Calculated results with some random noise added

Formula & Space group & System & Theory & Result \\
\hline
monoclinic HfO2 & P21/c & Al on Hf's site next to La on Hf's site & approximate HSE06 & charge-conserving binding energy for Al_Hf(-1) + La_Hf(-1) → Al_Hf–La_Hf(-2) 0.12 eV \\
silicon & - & Zn_Si-Cr_i complex & approximate HSE06 & thermodynamic 0/-1 level above the valence band 1.1 eV \\